Surrogate-model predictions

{"compound": "monoclinic HfO2", "system": "Ca on Hf's site next to interstitial Co", "method": "ML-HSE06", "binding energy (attraction positive) for Ca_Hf(-2) + Co_i(+3) → Ca_Hf–Co_i(+1) [eV]": 2.08}